Crystal; Symmetry; Functional; Resistivity–mean free path product along the best axis [×10⁻¹⁶ Ω m²]
La2Ir3MgAs4; P-4m2; ML-DFT-r2SCAN; 15.7
Sr5Si5Ge10Ir3N2; I-4m2; ML-DFT-r2SCAN; 28.4
AlZr6N4; P63/mmc; ML-DFT-r2SCAN; 19.6
CsSb7; R-3m; ML-DFT-r2SCAN; 139
trigonal Mn5Al3V9Ga3Fe; P-3; ML-DFT-r2SCAN; 19.9
Sc6Sn4Pd; I-42m; ML-DFT-r2SCAN; 40.1
hexagonal HfZr2B6; P6/mmm; ML-DFT-r2SCAN; 21.9
tetragonal Y2HfAlN; P4/mmm; ML-DFT-r2SCAN; 15.7
orthorhombic NbNi2Si3; Pmc2_1; ML-DFT-r2SCAN; 14.2
tetragonal LaMn2In4Ge; P4/nmm; ML-DFT-r2SCAN; 19.3
TiV14Ga; Cmmm; ML-DFT-r2SCAN; 7.5
monoclinic La8Co2SiBi2Pb; Cm; ML-DFT-r2SCAN; 39.3
TiPd6Al; P4/mmm; ML-DFT-r2SCAN; 17.1
orthorhombic Mg2InGa6; Immm; ML-DFT-r2SCAN; 12.7
Li5Ti8O16; P1; ML-DFT-r2SCAN; 62.1
monoclinic Zr3Au4Mg2; C2/m; ML-DFT-r2SCAN; 10.2
hexagonal V4MnGaC2; P-6m2; ML-DFT-r2SCAN; 15.8
V4Co5Zn; P-6m2; ML-DFT-r2SCAN; 16.3
monoclinic Sr2LaIr4Bi2; C2/m; ML-DFT-r2SCAN; 18.2
hexagonal Ta4AuC2S; P-6m2; ML-DFT-r2SCAN; 12.8
NbCrCo; Imma; ML-DFT-r2SCAN; 11.1
Ba3CuSe3; C2/m; ML-DFT-r2SCAN; 53.7
tetragonal Co2NiIr; P4/mmm; ML-DFT-r2SCAN; 6.62
tetragonal Ba2GaBi4; I4/mmm; ML-r2SCAN+rVV10; 13.5